Surrogate-model predictions for materials that may not exist (not simulated directly):

ML-r2SCAN+U gives MgZn7Ni8O16 (R-3m) a distance to the next valence band of its spin of 0.002 eV.
ML-r2SCAN+U predicts that CoNiF5 (C2/c) has a distance to the next valence band of its spin of 0.052 eV.